Learned estimates of DFT results for materials that may not exist:

Co6ZrF12 [P2/m] was studied in ML-r²SCAN, where its average sound velocity equals 2.7 km/s.
Within ML-r²SCAN, Ru4Co8AsSi3 [#166] is found to have a spin polarization ratio at the Fermi energy (absolute value) of 33 %.
Within ML-r2SCAN+U, Ba4ScFe9O22 [C2/c] is found to have a separation of the two highest valence bands in the VBM spin channel of 0.02 eV.
Cu2Au6Zn [Fmmm] was studied in ML-r²SCAN, where its average sound velocity equals 1.4 km/s.
Hf2GeC [P63/mmc] was studied in ML-r²SCAN, where its imaginary part of the interband dielectric function at 3 eV equals 14.
Within ML-r2SCAN and r2SCAN+rVV10, AgAuAl2Se4 [#82] is found to have an electronic polarisability of 31 Å³ per formula unit.
Within ML-r²SCAN, Pr2Mn17 [#166] is found to have a mean interband ε″ (800–2500 nm) of 40.
NbMnB3 [Cmcm] was studied in ML-PBEsol, where its net magnetization equals 0.21 T.
Ca2Ir3Pd3 [#187] was studied in ML-r²SCAN, where its real part of the relative permittivity at 633 nm equals -8.
Ca3Sn2 [#96] was studied in ML-HSE06, where its estimated lowest direct bandgap equals 0.6 eV.
Ca3HoAlO6 [#167] was studied in ML-HSE06, where its electronic polarisability equals 15 Å³ per formula unit.
Hf2InCrS6 [#12] was studied in ML-r2SCAN+rVV10, where its magnetic energy difference ΔE = E_other − E_FM (lowest-energy other order) equals -9 meV per magnetic atom.